Crystal & Space group & Functional & CB1–CB2 separation within the CBM spin channel [eV] \\
\hline
K6Mn3Cl14 & No. 1 & ML-r2SCAN+U+rVV10 & 0.74 \\
SrCaMn2O6 & No. 121 & ML-r2SCAN+U & 0.14 \\
CoPb2Fe3(PO4)6 & P2 & ML-r2SCAN+U & 0.04 \\
CeTlAgCBr8 & P2/m & ML-r2SCAN+U & 0.01 \\
Ca2MnI6 & No. 148 & ML-r2SCAN+U+rVV10 & 0.04 \\
CoW2V3(PO4)6 & No. 1 & ML-r2SCAN+U & 0.07 \\
Sr3TiIrO8 & C2 & ML-r2SCAN & 0.11 \\
Cu2Fe3Ta(PO4)6 & No. 1 & ML-r2SCAN+U & 0.53 \\
CoCrO4H2 & No. 164 & ML-r2SCAN+U & 0.02 \\
TlNaMnTe2 & No. 119 & ML-r2SCAN+rVV10 & 0.05 \\
BeFeGeO4 & No. 91 & ML-r2SCAN+U & 0.57 \\
RbAgCoBr4 & I-4 & ML-r2SCAN+U+rVV10 & 0.04 \\
HfRuF6 & P-31c & ML-r2SCAN+U+rVV10 & 0.02 \\
C14H28Co3N6O20P4 & No. 2 & ML-r2SCAN+rVV10 & 0.12 \\
ZnNiTiO(PO4)2 & No. 62 & ML-r2SCAN+U & 0.00 \\
Cd3Cr9S16 & No. 115 & ML-r2SCAN & 0.12 \\